Machine-learning estimates, not calculations

Fm-3m Pt(111) on R-3 ZnPdF6(0001)
functional: ML-r2SCAN+rVV10
remark: this method failed a lab check: work of separation
work of separation: 1.64 J/m²

YAg(111) [Pm$\bar{3}$m]/ZrS(001) [P4/nmm] interface
functional: ML-r2SCAN+rVV10
work of separation: 1.23 J/m²

P63/mmc Tc(10-10) on P-6m2 TaN(10-10)
functional: ML-r2SCAN+rVV10
work of separation: 3.06 J/m²

TiC(100) [Fm$\bar{3}$m]/Ag$_2$ZnSiS$_4$(010) [Pc] interface
functional: ML-r2SCAN+rVV10
remark: this method failed a lab check: work of separation
work of separation: 0.85 J/m²

RbPrSe$_2$(10$\bar{1}$1) [R$\bar{3}$m]/CaF$_2$(111) [Fm$\bar{3}$m] interface
functional: ML-r2SCAN+rVV10
work of separation: 0.27 J/m²

ZrRu(110) [Pm$\bar{3}$m]/Cu(100) [Fm$\bar{3}$m] interface
functional: ML-r2SCAN+rVV10
work of separation: 3.62 J/m²

Au(111) [Fm$\bar{3}$m]/KAgO(110) [I4/mmm] interface
functional: ML-r2SCAN+rVV10
remark: this method failed a lab check: work of separation
work of separation: 0.71 J/m²

NbGe$_2$(10$\bar{1}$1) [P6$_2$22]/Sb(0001) [R$\bar{3}$m] interface
functional: ML-r2SCAN+rVV10
work of separation: 1.05 J/m²

YbPd(111) [Pm$\bar{3}$m]/MoN(10$\bar{1}$0) [P6$_3$mc] interface
functional: ML-r2SCAN+rVV10
work of separation: 2.71 J/m²

Cu3Au(111) on ZnO(10−10) (wurtzite structure)
functional: ML-r2SCAN+rVV10
remark: this method failed a lab check: a work of adhesion's change between two substrates
work of separation: 1.54 J/m²

P63/mmc Mg(0001) on Fm-3m NiSi2(110)
functional: ML-r2SCAN+rVV10
work of separation: 1.65 J/m²

Mo(110) on Ta$_2$O$_5$(111)
functional: ML-r2SCAN+rVV10
remark: this method failed a lab check: a work of adhesion's change between two substrates
work of separation: 1.88 J/m²

Ni$_3$Se$_2$(01$\bar{1}$2) [R32]/Nb$_3$Sn(110) [Pm$\bar{3}$n] interface
functional: ML-r2SCAN+rVV10
work of separation: 3.44 J/m²

P63/mmc La(0001) on P213 PdGa(110)
functional: ML-r2SCAN+rVV10
work of separation: 2.93 J/m²

Ti$_2$Se(100) [Pnnm]/Zr$_2$InN(10$\bar{1}$0) [P6$_3$/mmc] interface
functional: ML-r2SCAN+rVV10
work of separation: 2.5 J/m²

P21/c As2Se3(010) on I-42m Cu2CdSiTe4(110)
functional: ML-r2SCAN+rVV10
work of separation: 0.38 J/m²

P4/mmm CoPt(001) on Cmcm ScGe(111)
functional: ML-r2SCAN+rVV10
work of separation: 3.83 J/m²

PdAs$_2$(100) [Pa$\bar{3}$]/Cr(100) [Im$\bar{3}$m] interface
functional: ML-r2SCAN+rVV10
work of separation: 3.07 J/m²

Sr$_2$Ru$_3$O$_{10}$(100) [C2/m]/Cr$_3$C$_2$(001) [Pnma] interface
functional: ML-r2SCAN+rVV10
work of separation: 3.18 J/m²

P63/mmc NiSb(10-10) on Fm-3m TbTe(100)
functional: ML-r2SCAN+rVV10
work of separation: 1.09 J/m²

Cu(100) [Fm$\bar{3}$m]/Sr$_3$SnO(110) [Pm$\bar{3}$m] interface
functional: ML-r2SCAN+rVV10
work of separation: 1.17 J/m²

Fm-3m Co(110) on Fd-3m LaNi2(111)
functional: ML-r2SCAN+rVV10
work of separation: 2.93 J/m²

I4/mmm NbGa3(112) on I-4 ZnGa2Te4(100)
functional: ML-r2SCAN+rVV10
remark: this method failed a lab check: work of separation
work of separation: 0.79 J/m²

NdGa$_2$(0001) [P6/mmm]/Si(111) [Fd$\bar{3}$m] interface
functional: ML-r2SCAN+rVV10
remark: this method failed a lab check: work of separation
work of separation: 2.81 J/m²